Estimates for ideal, clean interfaces

surrogate r²SCAN+rVV10 predicts that a PaAs2(001)/pentavanadium trisilicide (100) stack has an ideal work of separation of 3.15 J m⁻².

surrogate r²SCAN+rVV10 gives a lanthanum monotelluride (100)/zirconium disilicide (010) stack an ideal work of separation of 1.97 J m⁻².

surrogate r²SCAN+rVV10 gives Fm-3m Ir2P(110) on Fd-3m MgAl2O4(100) (remark: this method failed a lab check: work of separation) an ideal work of separation of 1.63 J m⁻².

surrogate r²SCAN+rVV10 predicts that C54-structured titanium disilicide (010) with a sodium(110) overlayer (remark: this method has passed no lab check, and failed one on pairs that react) has an ideal work of separation of 1.19 J m⁻².

surrogate r²SCAN+rVV10 gives a NdRhO3(100)/Cu3VS4(110) stack an ideal work of separation of 1.37 J m⁻².

surrogate r²SCAN+rVV10 gives a Ta2Se(001)/cesium fluoride (100) stack (remark: this method failed a lab check: work of separation) an ideal work of separation of 0.27 J m⁻².

surrogate r²SCAN+rVV10 predicts that Al(001) on SrF2(110) (fluorite structure) (remark: this method failed a lab check: a work of adhesion's change between two substrates) has an ideal work of separation of 0.42 J m⁻².

surrogate r²SCAN+rVV10 predicts that a titanium aluminide (101)/monoclinic gallium oxide (100) stack (remark: this method failed a lab check: work of separation) has an ideal work of separation of 1.41 J m⁻².